A machine-learned model estimated all of the following values to approximate the stated functional; they are not calculations or measurements. Some random noise has been added.

We consider an overlayer of TiAl(101) on CrB-type TaB(111) with B at 3/4 monolayer coverage at the buried interface (remark: this method has passed no lab check, and failed one on pairs that react), for which the ML-predicted r2SCAN+rVV10 interfacial work of separation is 4.2 J/m2.
The ML-predicted r2SCAN data give the bulk-to-interface transfer energy (dopant energy at the best interface site minus that in the semiconductor) for an extra Cl atom between lattice sites located at the Si(001)/amorphous TaYO4 boundary (remark: an idealized interface; a learned potential made the glass) as about -4.7 eV.
Going by ML-predicted r2SCAN, the interface segregation energy (lowest-energy interface site minus semiconductor bulk site) for a single B interstitial at the buried interface of Pd2Ga (relaxed from COD 8102983)-covered Si(110) (remark: an idealized interface) should be -2.7 eV.
What does ML-predicted HSE06 give for the stepwise interstitial binding energy of a complex of one vacancy and four B on adjoining lattice sites in Si (Fd-3m) after capturing an extra N atom between lattice sites (remark: all defects neutral)? about 2.14 eV.
For Br occupying one O site immediately neighbouring an extra S atom between lattice sites in Al2O3 (C2/m), the binding energy (energy released when two neutral defects form a neutral pair) at the ML-predicted HSE06 level of theory is 2.7 eV.
For reference, the ML-predicted HSE06 pair binding strength (energy by which the neutral pair lies below its separate neutral constituents) for the first-neighbour pair formed by substitutional C on the Se site and P at a site normally held by Se in bulk 2H-WSe2 is about 0.4 eV.
The ML-predicted r2SCAN prediction for the relaxed work of separation (impurity left on the energetically preferred surface) of Pt(001) on HfO2(101) (tetragonal zirconia structure) with a sheet density of 3.3e14 B atoms per cm² between them (remark: not checked against measurements) is about 0.8 J/m2.
For the Bi(0001)/SiO2(110) (rutile structure) interface with N at 7.9 atoms per nm² (remark: not checked against measurements), the work of adhesion (energy per area to part the interface into relaxed surfaces, leaving the impurity where the energy is lower) expected from ML-predicted r2SCAN is 0.2 J/m2.
The value we adopt for the ML-predicted r2SCAN best-site segregation energy of Sb at a site normally held by Ge at the interface of Ge(001) with an overlayer of amorphous Ga2O3 (remark: an idealized interface; a learned potential made the glass) is -0.1 eV.
Using ML-predicted r2SCAN, we find that the segregation energy (best interface site versus semiconductor bulk, negative values favour pile-up) for an interstitial Fe atom at the interface that Si(001) forms with NiB (relaxed from COD 9008947) (remark: an idealized interface) is -1.8 eV.
Method: ML-predicted HSE06; property: interstitial trapping energy; structure: Nb at an interstitial site bound to a dopant-vacancy complex of composition InV in Si (Fd-3m) (remark: all defects neutral); value: 2.0 eV.
This section concerns substitutional Ga on the Si site placed at the AuCu3 (relaxed from COD 9013496)-on-SiGe(001) interface (remark: an idealized interface), whose best-site segregation energy (interface minus semiconductor interior) in ML-predicted r2SCAN is -0.6 eV.
Going by ML-predicted HSE06, the defect-pair binding energy (all species neutral, positive for attraction) for a defect pair in germanium with Se on a host lattice site next to one Nb atom in place of a host Ge atom should be about 1.6 eV.
At the ML-predicted HSE06 level, the pair stabilization energy (energy saved by combining two neutral defects into a neutral complex) for the nearest-neighbour pair of substitutional Zr on the B site and Cr substituting for B in BN (P63/mmc) is about 1.6 eV.
In the case of a layer of RuAl(110) on a substrate of W-ended WC(0001) (tungsten carbide structure) with B at an areal density of 6.2 nm^-2 sandwiched between them (remark: not checked against measurements), the work of separation after relaxation from ML-predicted r2SCAN is 4.9 J/m².
For Se substituting for Ge and Al on a host lattice site on neighbouring sites in germanium, the pair binding energy (energy of the isolated neutral defects minus that of the neutral pair) at the ML-predicted HSE06 level of theory is 1.6 eV.
